Task: estimate the ML-r²SCAN + SOC result for Au2SnTe2 (P4_1).
Answer: band gap Eg including spin-orbit coupling (r2SCAN) 0.5 eV

Task: estimate the ML-r²SCAN + SOC result for N3F4 (Pbcn).
Answer: band gap Eg including spin-orbit coupling (r2SCAN) 3.6 eV

Q: What does ML-r²SCAN + SOC give for C13H13Cl3O2 (P21)?
A: The band gap Eg including spin-orbit coupling (r2SCAN) is 3.6 eV.

Task: estimate the ML-r²SCAN + SOC result for RbAlSe2 (P4/mbm).
Answer: band gap Eg including spin-orbit coupling (r2SCAN) 3.2 eV

Q: What does ML-r²SCAN + SOC give for PdC10Br2H10Cl6 (P-1)?
A: The band gap Eg including spin-orbit coupling (r2SCAN) is 1.8 eV.

Q: What does ML-r²SCAN + SOC give for Al16In8Sb21As3 (C222_1)?
A: The band gap Eg including spin-orbit coupling (r2SCAN) is 0.9 eV.

Q: What does ML-r²SCAN + SOC give for C2H4LiO5P (P2_1/c)?
A: The band gap Eg including spin-orbit coupling (r2SCAN) is 5.9 eV.

Task: estimate the ML-r²SCAN + SOC result for Y5AgS8 (I-4).
Answer: band gap Eg including spin-orbit coupling (r2SCAN) 1.9 eV

Q: What does ML-r²SCAN + SOC give for LiAg2SbBr6 (R3)?
A: The band gap Eg including spin-orbit coupling (r2SCAN) is 2.4 eV.

Task: estimate the ML-r²SCAN + SOC result for SrAg2GeTe3S (P1).
Answer: band gap Eg including spin-orbit coupling (r2SCAN) 0.2 eV

Q: What does ML-r²SCAN + SOC give for K3LaSb2O8 (P-3m1)?
A: The band gap Eg including spin-orbit coupling (r2SCAN) is 3.8 eV.

Task: estimate the ML-r²SCAN + SOC result for nickel thioindate (P4_122).
Answer: band gap Eg including spin-orbit coupling (r2SCAN) 1.1 eV